Surrogate-model predictions

{"formula": "ZnTe", "sg": "F-43m", "case": "Fe in interstitial configuration in the +1 charge state, zinc-blende", "xc": "ML-predicted r2SCAN", "migration barrier [eV]": 0.4}
{"formula": "TiO2", "sg": "P42/mnm", "case": "Ni interstitial with charge +1, rutile", "xc": "ML-HSE06", "migration energy [eV]": 0.45}
{"formula": "Si", "sg": "Fd-3m", "case": "Ti_Si–V_Si complex with charge +1, diamond-cubic", "xc": "estimated HSE06", "hopping barrier for long-range diffusion [eV]": 1.94}
{"formula": "polar orthorhombic HfO2", "case": "-1 state of N_int", "xc": "estimated HSE06", "migration barrier [eV]": 1.16}
{"formula": "GeO2", "sg": "P42/mnm", "case": "migration of interstitial manganese, rutile, charge 0", "xc": "estimated HSE06", "migration barrier [eV]": 0.39}
{"formula": "SiC", "sg": "F-43m", "case": "-1 state of substitutional Cu on the C sublattice diffusing with a C vacancy, 3C", "xc": "ML-HSE06", "activation energy for migration [eV]": 4.46}
{"formula": "In2O3", "case": "interstitial Ta atoms with charge +4, bixbyite", "xc": "ML-estimated r2SCAN", "migration energy [eV]": 1.81}
{"formula": "NiSi2", "sg": "Fm-3m", "case": "vacancy-assisted O on Ni sites (with V_Ni), fluorite-type", "xc": "surrogate r2SCAN", "hopping barrier for long-range diffusion [eV]": 2.65}